# Approximate values from a learned model for materials that may not exist (not simulated directly)

Within ML-DFT (r2SCAN), SiGeSbPSe6 (R-3) is found to have an E_form of -0.2 eV per atom. amorphous As22Ge11Si13Se32Te22 was studied in ML-r²SCAN+D3 (remark: a learned potential made the glass), where its formation energy equals -0.1 eV per atom. Bi2TiO5 (Pnma) was studied in ML-r²SCAN+rVV10, where its E_form equals -2.1 eV per atom. Within ML-DFT (r2SCAN), the (0001) Ge3LaV surface (P6_3/mmc) is found to have a vacuum work function of 3.5 eV. Within ML-hybrid DFT (HSE06), Cu3F12Rb2Zr (R-3m) is found to have a high-frequency dielectric constant ε_∞ of 2.2. AlCrO4 (Cmcm) was studied in ML-r²SCAN+U (remark: without LO-TO splitting), where its maximum zone-center phonon frequency (no LO-TO splitting) equals 985 cm^-1. melt-quenched amorphous N0.83Hf0.07P0.06B0.04 was studied in ML-DFT (r2SCAN) (remark: a learned potential made the glass; the modulus is about 15% above a fully relaxed glass's), where its Young's modulus equals 56 GPa. melt-quenched amorphous Mg0.64Zr0.2Ga0.1In0.06O1.28 was studied in ML-r²SCAN+rVV10 (remark: a learned potential made the glass), where its formation energy equals -2.9 eV per atom. A neutral O vacancy in CrGeO6Pd (P4_2nm) (O-rich regime) was studied in ML-DFT (r2SCAN), where its ΔE_f equals 2.0 eV. Within ML-DFT (r2SCAN), indium gallium zinc oxide (ZnInGaO4) (R3m) is found to have an orientation-averaged linear expansion coefficient α(300 K) of 5 ppm/°C. Within ML-r²SCAN+rVV10, AlN7O2Si5Sr (P1) is found to have an incompressibility of 147 GPa. Within ML-DFT (r2SCAN), the (331) Co2Ni3Rb2 surface (P-43m) is found to have a vacuum work function of 2.3 eV. Ga8Ge6Pt7TaV2 (R3) was studied in ML-DFT (r2SCAN), where its G equals 49 GPa. an orthorhombic inverse perovskite Sr3SiO(100)/orthorhombic P2O5(100) stack was studied in ML-r²SCAN+rVV10 (remark: this method failed a lab check), where its interfacial work of separation equals 1.0 J/m2. Within ML-r²SCAN+rVV10 with HSE06 band edges, a film of Pd(001) on C(111) (diamond type) is found to have a Schottky barrier height for electrons of 3.9 eV. the (10-11) Bi2In2Sr surface (P6_3/mmc) was studied in ML-DFT (r2SCAN), where its surface energy per unit area equals 0.5 J/m2. Within ML-r²SCAN and r²SCAN+rVV10, Mg4STe3 (Pmm2) is found to have a static k value of 7. Hf on Lu's site in LuAsO4 (I41/a) was studied in ML-hybrid DFT (HSE06) (remark: further charges may be stable), where its transition level ε(+1/0) measured from the VBM equals 5.0 eV. 1L Bi2Se3 on an IrO2(110) electrode was studied in ML-r²SCAN+rVV10 with HSE06 band edges (remark: this method failed a lab check), where its Schottky barrier height for electrons equals -0.2 eV. Within ML-DD-RSH-CAM, a S vacancy in Mg4SSe3 (Pmn2_1) (remark: further charges may be stable) is found to have a transition level ε(0/-1) measured from the VBM of 4.6 eV. N on the Se site in copper cadmium germanium selenide (Cu2CdGeSe4) (I-42m) was studied in ML-DD-RSH-CAM (remark: further charges may be stable), where its transition level ε(0/-1) measured from the VBM equals 0.6 eV. Within ML-r²SCAN+rVV10, 1L InSe on a Zn(10-10) electrode is found to have a W_ad (unrelaxed) of 0.3 J/m2. Within an ML model of a dielectric-dependent hybrid + SOC, a PbTiO3/CaGe0.5Sn0.5O3 heterostructure, coherently strained to (001)-oriented LaAl0.5Ga0.5O3 (remark: this method failed a lab check) is found to have a conduction-band offset (second layer minus the first layer) of 0.7 eV. monolayer PdSe2 on TaC(100) was studied in ML-r²SCAN+rVV10 with HSE06 band edges (remark: this method failed a lab check), where its Schottky barrier height for electrons equals 0.8 eV.